formula & functional & remark & static dielectric constant ε_0 \\
\hline
amorphous C53Si22H25 at 2.339 g/cm³ & ML-DFT (r2SCAN) & a learned potential made the glass & 10.2 \\
amorphous Si34N33Y33 oxynitride with 31% N & ML-DFT (r2SCAN) & a learned potential made the glass & 13.8 \\
non-crystalline Si-B-O-N (cation ratio Si:B = 84:16, N/(N+O) = 0.26) & ML-DFT (r2SCAN) & a learned potential made the glass & 4.63 \\
non-crystalline Ge–Te–Se–S (37 at.% Ge, 17 at.% Te, 36 at.% Se and 10 at.% S) & ML-DFT (r2SCAN) & a learned potential made the glass & 13.1 \\
non-crystalline Zn0.56Mg0.22Hf0.22Ox & ML-DFT (r2SCAN) & a learned potential made the glass & 14.1 \\
amorphous Zn51Ba26In13Se10 oxide & ML-DFT (r2SCAN) & a learned potential made the glass & 13.2 \\
amorphous Cu36P35Si29 oxide & ML-DFT (r2SCAN) & a learned potential made the glass & 6.09 \\
non-crystalline W-O-N (N/(N+O) = 0.42) & ML-DFT (r2SCAN) & a learned potential made the glass & 17.4 \\
non-crystalline Ag–Sb–Se (35 at.% Ag, 43 at.% Sb and 22 at.% Se) & ML-DFT (r2SCAN) & a learned potential made the glass & 32.1 \\
non-crystalline Zr-Al-Hf-O-N (cation ratio Zr:Al:Hf = 40:32:28, N/(N+O) = 0.17) & ML-DFT (r2SCAN) & a learned potential made the glass & 19.5 \\
non-crystalline Ge0.57Ta0.43Ox & ML-DFT (r2SCAN) & a learned potential made the glass & 10.5 \\
non-crystalline Si0.57Zn0.23B0.2Ox & ML-DFT (r2SCAN) & a learned potential made the glass & 5.11 \\
non-crystalline lanthanum aluminum oxide (Al/(La+Al) = 0.18) & ML-DFT (r2SCAN) & a learned potential made the glass & 23.9 \\
non-crystalline AlGaOx (Al:Ga = 66:34) & ML-DFT (r2SCAN) & a learned potential made the glass & 9.5 \\
amorphous Al56Ta44 oxide & ML-DFT (r2SCAN) & a learned potential made the glass & 12.1 \\
non-crystalline Si0.63P0.17B0.13Zr0.07Ox & ML-DFT (r2SCAN) & a learned potential made the glass & 4.41 \\
non-crystalline Pb0.6Te0.4Ox & ML-DFT (r2SCAN) & a learned potential made the glass & 19.8 \\
amorphous Ge20Te36Se44 & ML-DFT (r2SCAN) & a learned potential made the glass & 14.3 \\
non-crystalline indium tin gallium oxide (In0.73Sn0.15Ga0.12O1.575) & ML-DFT (r2SCAN) & a learned potential made the glass & 15.6 \\
non-crystalline Zn0.32Ga0.33Sn0.24Si0.11Ox & ML-DFT (r2SCAN) & a learned potential made the glass & 12.0 \\
non-crystalline silicon-carbon-nitrogen (52 at.% Si, 37 at.% C and 11 at.% N, mass density 2.651 g cm⁻³) & ML-DFT (r2SCAN) & a learned potential made the glass & 12.5 \\
non-crystalline La0.68Ti0.23Hf0.09Ox & ML-DFT (r2SCAN) & a learned potential made the glass & 24.7 \\
amorphous S28Si10Se48Hf14 & ML-DFT (r2SCAN) & a learned potential made the glass & 9.0 \\
non-crystalline Si0.59Hf0.3Y0.11Ox & ML-DFT (r2SCAN) & a learned potential made the glass & 8.2 \\
non-crystalline Si–P–C–H (16 at.% Si, 29 at.% P, 19 at.% C and 36 at.% H, mass density 2.212 g cm⁻³) & ML-DFT (r2SCAN) & a learned potential made the glass & 9.8 \\
amorphous Al42Fe40La18 oxide & ML-DFT (r2SCAN) & a learned potential made the glass & 14.2 \\
amorphous As40Ge29Sb7Te24 & ML-DFT (r2SCAN) & a learned potential made the glass & 24.6 \\
non-crystalline Si0.47Hf0.39Nb0.09Ta0.05Ox & ML-DFT (r2SCAN) & a learned potential made the glass & 9.3 \\
non-crystalline Al-Si-O-N (cation ratio Al:Si = 90:10, N/(N+O) = 0.28) & ML-DFT (r2SCAN) & a learned potential made the glass & 8.9 \\
non-crystalline Si0.873N0.127:H (37 at.% H, mass density 2.383 g cm⁻³) & ML-DFT (r2SCAN) & a learned potential made the glass & 13.3 \\
non-crystalline Al-Hf-O-N (cation ratio Al:Hf = 51:49, N/(N+O) = 0.22) & ML-DFT (r2SCAN) & a learned potential made the glass & 15.2 \\
non-crystalline ZrSiTiOx (Zr:Si:Ti = 48:32:20) & ML-DFT (r2SCAN) & a learned potential made the glass & 14.9 \\